Approximate values: calculated results with some random noise added.

Within approximate PBE0, the transition level above valence band (+3/+1) for a gallium–nitrogen defect pair (Ga_{Al}–N_{O}) in theta-aluminum(III) oxide (#12) comes to about 0.84 eV.
Approximate PBE0 predicts the transition level above valence band (0/-1) for a nitrogen–tantalum defect pair (N_{O}–Ta_{Hf}) in ferroelectric orthorhombic hafnium(IV) oxide to be 5.81 eV.
Note that the approximate PBE0 transition level above valence band (+1/0) for a phosphorus–vacancy defect pair (P_{Si}–V_{Si}) in low quartz (silicon(IV) oxide) (remark: P_Si–v_Si(+1) may not be converged) is about 2.89 eV.
[approximate HSE06] The transition level above valence band (-2/-3) for F on O's site next to a vacancy of Si in alpha-quartz SiO2 (P3221) (remark: F_O–v_Si(-3) may not be converged) is 4.91 eV.
The approximate r²SCAN value of the transition level above valence band (+6/+4) for a nitrogen–tantalum defect pair (N_{O}–Ta_{Hf}) in ordered Hf0.5Zr0.5O2 (#7, an ordered alloy) (remark: the host may rearrange around N_O–Ta_Hf(+6); N_O–Ta_Hf(+6) may not be converged) is about 0.3 eV.
For reference, the approximate r²SCAN transition level above valence band (-2/-3) for a magnesium dopant on a silicon site adjacent to a vanadium dopant on a silicon site in 4H-carborundum (remark: at or just beyond a band edge in HSE06) is about 2.85 eV.
The approximate HSE06 data give the transition level above valence band (+2/+1) for a boron–vacancy defect pair (B_{Al}–V_{N}) in aluminium nitride (remark: B_Al–v_N can rearrange into a lower defect) as about 1.47 eV.
For the transition level above valence band (-3/-4) for a nitrogen–tantalum defect pair (N_{O}–Ta_{Hf}) in hafnium(IV) oxide (#29) (remark: some electrons of N_O–Ta_Hf(-3) may be the host's own; some electrons of N_O–Ta_Hf(-4) may be the host's own), the approximate r²SCAN value is about 4.7 eV.
For La on Hf's site next to a vacancy of O in HfZrO4 (Pc, an ordered alloy), the transition level above valence band (+2/+1) at the approximate r²SCAN level of theory is about -0.1 eV.
